{"formula": "O3Zn2", "sg": "P21/c, No. 14", "case": "calculated at 300 K", "xc": "ML-r2SCAN", "kL (no isotope scattering) [W/m-K]": 5.8}
{"formula": "interface of Ga0.4375In0.5625As with Ge on GaAs(110)", "xc": "ML-HSE06 + spin-orbit coupling", "remark": "this method failed a lab check", "conduction band offset of the second layer with respect to the first layer [eV]": 0.29}